rhombohedral AlF3(01-12) with a SiO2(100) [P4_12_12] overlayer
functional: ML-r2SCAN+rVV10
remark: this method failed a lab check
work per unit area to separate the interface into two free surfaces: 2.34 J m⁻²

hexagonal Nb2AlC(0001) with a cubic NdSe(100) overlayer
functional: ML-r2SCAN+rVV10
remark: this method failed a lab check
work per unit area to separate the interface into two free surfaces: 2.14 J m⁻²